ML-hybrid DFT (HSE06) gives hexagonal LiCu2P (P6_3/mmc, #194) an estimated band-gap energy of 0.00 eV.
ML-hybrid DFT (HSE06) predicts that tetragonal ZrGeN (I4/mmm, #139) has an estimated band-gap energy of 0.00 eV.
ML-hybrid DFT (HSE06) predicts that Mn3SiO8 (P3m1) has an estimated band-gap energy of 2.89 eV.
ML-hybrid DFT (HSE06) gives rhombohedral CaMn4O8 (R-3m, #166) an estimated band-gap energy of 1.28 eV.
ML-hybrid DFT (HSE06) gives monoclinic Ba2Sr2CdMo2PtO12 (Cc, #9) an estimated band-gap energy of 2.66 eV.
ML-hybrid DFT (HSE06) predicts that monoclinic KRb2Na4CrSi4H8 (Pc, #7) has an estimated band-gap energy of 1.62 eV.
ML-hybrid DFT (HSE06) predicts that monoclinic MoNSeO7 (P2_1, #4) has an estimated band-gap energy of 3.53 eV.
ML-hybrid DFT (HSE06) predicts that Li2Dy2AlSnF13 (P3) (remark: 4f levels left out) has an estimated band-gap energy of 6.20 eV.
ML-hybrid DFT (HSE06) gives orthorhombic Tl2SiO3 (Cmc2_1, #36) an estimated band-gap energy of 2.92 eV.
ML-HSE06 with spin-orbit coupling predicts that hexagonal InMo3Cu3 (P6_3/m, #176) has an estimated band-gap energy of 0.00 eV.
ML-hybrid DFT (HSE06) gives cubic Mg3VSe4 (Pm-3m, #221) an estimated band-gap energy of 2.45 eV.
ML-hybrid DFT (HSE06) predicts that orthorhombic C2H7NaO4S2 (Pna2_1, #33) has an estimated band-gap energy of 5.93 eV.